ML estimates for real and hypothetical materials (not calculations).

- Sc3Ge2 (Pmma), (201) surface: ML-r²SCAN surface energy σ 1.4 J m-2